Values estimated by a neural network.

1. CaVO3F in P-3m1: ML-r²SCAN static dielectric constant κ 10.3
2. LiSc2Ti2NbO10 in Amm2: ML-r²SCAN static dielectric constant κ 22.6
3. CsAl(NH2)4 in #85: ML-r2SCAN and r2SCAN+rVV10 static dielectric constant κ 7.1
4. La2DyTlCl4O4 in C2/c: ML-r²SCAN static dielectric constant κ 17.2
5. MgBeS2 in #31: ML-r²SCAN static dielectric constant κ 7.3
6. Na2S·5H2O in #63: ML-r2SCAN and r2SCAN+rVV10 static dielectric constant κ 5.81
7. In2Si2Mo3Cl2O15 in #2: ML-r2SCAN and r2SCAN+rVV10 static dielectric constant κ 7.9
8. Ag3TaS4 in #121: ML-r2SCAN and r2SCAN+rVV10 static dielectric constant κ 8.0
9. Mg6Fe10O17 in #2: ML-r2SCAN+U and HSE06 static dielectric constant κ 14.7
10. Pr3HfSb2F7 in #194: ML-r²SCAN static dielectric constant κ 24.0
11. Ba3Co(CN)3 in #176: ML-r2SCAN and r2SCAN+rVV10 static dielectric constant κ 13.3
12. ordered Mg0.75Zn0.25S in #215: ML-r2SCANh static dielectric constant κ 6.6
13. IrWSO2F3 in P-4m2: ML-r2SCAN and HSE06 static dielectric constant κ 9.5
14. Ca2V3O8 in #12: ML-r2SCAN+U, with HSE06's ε∞ static dielectric constant κ 23.6
15. Rh2CuB4O10 in P21/c: ML-r2SCAN and HSE06 static dielectric constant κ 8.3
16. ZrNb(PO4)3 in #161: ML-r²SCAN static dielectric constant κ 10.4